Machine-learning estimates, not calculations

Calculations on the interface between CuPd(110) and Si2N2O(010) (sinoite type) with ML-r2SCAN+rVV10 (remark: this method failed its lab check) yield a work of separation of 2.04 J/m².
Calculations on cubic TiRu(100) on top of hexagonal PtSn(10-11) with ML-r2SCAN+rVV10 yield a work of separation of 4.19 J/m².
With ML-r2SCAN+rVV10, we obtain for cubic LuIr2(110) on top of cubic Nb3Al2C(110) a work of separation of 5.18 J/m².
Calculations on tetragonal YSi2(101) on top of tetragonal FePt(001) with ML-r2SCAN+rVV10 yield a work of separation of 4.79 J/m².
With ML-r2SCAN+rVV10, we obtain for orthorhombic CaZrO3(010) on top of orthorhombic AlInN2(100) [wurtzite (11-20)] a work of separation of 2.87 J/m².
With ML-r2SCAN+rVV10, we obtain for cubic FeCo(110) on top of orthorhombic Sc2Se3(001) (remark: this method failed a lab check: work of separation) a work of separation of 1.43 J/m².
With ML-r2SCAN+rVV10, we obtain for F-43m ZnSe(110) on F-43m BeS(110) a work of separation of 0.18 J/m².
With ML-r2SCAN+rVV10, we obtain for C2/c SrGa4O7(001) on Pn-3m Ag2O(110) a work of separation of 1.04 J/m².
Calculations on orthorhombic PbBi2S4(001) on top of tetragonal CdSnP2(110) with ML-r2SCAN+rVV10 yield a work of separation of 0.87 J/m².
Calculations on tetragonal Bi2O2Te(103) on top of orthorhombic LaLuO3(100) with ML-r2SCAN+rVV10 yield a work of separation of 1.09 J/m².
With ML-r2SCAN+rVV10, we obtain for cubic LaRh2(111) on top of monoclinic InTaO4(010) (remark: this method failed a lab check: work of separation) a work of separation of 2.19 J/m².
With ML-r2SCAN+rVV10, we obtain for hexagonal GaN(10-10) on top of orthorhombic Cu2MgSiSe4(110) a work of separation of 0.74 J/m².